Estimated by a model fitted to DFT

When P-6m2 NbN(10-12) on Pa-3 RuS2(100) is calculated with estimated r²SCAN+rVV10 (remark: this method failed a lab check: work of separation), the work of separation is 3.2 J/m².
When hexagonal niobium nitride (10-12) with a palladium (110) overlayer is calculated with estimated r²SCAN+rVV10, the work of separation is 4.9 J/m².
When gold (111) with an osmium (10-10) overlayer is calculated with estimated r²SCAN+rVV10, the work of separation is 3.2 J/m².
We ran estimated r²SCAN+rVV10 on Cmc21 MoP2(010) on P63mc ZnO(11-20) (remark: this method failed a lab check: work of separation) and found that its work of separation is 1.2 J/m².